Surrogate-model predictions

| Formula | Functional | Remark | Work of separation [J/m²] |
|---|---|---|---|
| Al-terminated Ti2AlN(0001)–V(110) interface | estimated r2SCAN+rVV10 | this method has passed no lab check, and failed one on pairs that react | 4 |